Estimated by a model fitted to DFT

With estimated HSE06, we obtain for C occupying one F site and the Na interstitial side by side in fluorite CaF2 a binding energy (positive if they attract) (C_F(-2) + Na_i(+1) → C_F–Na_i(-1)) of 1.76 eV.
With ML-estimated HSE06, we obtain for interstitial Li beside Be on the Al site in w-AlN an equilibrium binding energy at mid-gap of 1.19 eV.
With surrogate HSE06, we obtain for a nearest-neighbor pair of Ge on the Ti site and F on the O site in anatase TiO2 [I41/amd] a binding energy at E_F = the conduction band's bottom of 0.02 eV.
Calculations on antimony at an aluminum site next to an oxygen atom at an interstitial site in α-Al2O3 with ML-predicted HSE06 yield an association energy for Sb_Al(+2) + O_i(0) → Sb_Al–O_i(+2) of -0.05 eV.